Surrogate-model predictions for real and hypothetical materials:

Na2MoCl2F4 [Cc] was studied in ML-r2SCAN+U, where its estimated band gap equals 2.21 eV.

SrBaCuO3 [C2/m, No. 12] was studied in ML-r²SCAN, where its estimated band gap equals 1.03 eV.